A fitted model's guesses for known or invented materials (not calculations).

[ML-r2SCAN] monoclinic CuAlP2S6 in No. 14, at 300 K: lattice thermal conductivity (c) = 1.79 W/(m K)
[ML-r2SCAN+rVV10] orthorhombic Ba2ScInS5 in No. 36, at 300 K: lattice thermal conductivity (c) = 1.57 W/(m K)
[ML-r2SCAN+U] triclinic SrLaBiNiO6 in No. 1, at 300 K: lattice thermal conductivity (c) = 3.50 W/(m K)
[ML-r2SCAN] orthorhombic CuBeAl2GeAs3S2 in No. 21, at 300 K: lattice thermal conductivity (c) = 13.1 W/(m K)
[ML-r2SCAN] trigonal MgZnCdF6 in No. 163, at 300 K: lattice thermal conductivity (c) = 4.1 W/(m K)
[ML-r2SCAN] Rb2PtF8 in Pmn21, at 300 K: lattice thermal conductivity (c) = 0.54 W/(m K)
[ML-r2SCAN] tetragonal BaAl4Nb2O12 in No. 87, at 300 K: lattice thermal conductivity (c) = 7.8 W/(m K)
[ML-r2SCAN+rVV10] monoclinic Zr3TiTlO3F13 in No. 14, at 300 K: lattice thermal conductivity (c) = 1.99 W/(m K)
[ML-r2SCAN+rVV10] SrAgScSe3 in P21/m, at 300 K: lattice thermal conductivity (c) = 1.01 W/(m K)
[ML-r2SCAN+rVV10] monoclinic Mg3Ga3Bi6As11 in No. 5, at 300 K: lattice thermal conductivity (c) = 2.58 W/(m K)
[ML-r2SCAN+rVV10] Ba2MgGeSe5 in Cmc21, at 300 K: lattice thermal conductivity (c) = 0.72 W/(m K)
[ML-r2SCAN+rVV10] TlAuBr4 in P21/c, at 300 K: lattice thermal conductivity (c) = 0.310 W/(m K)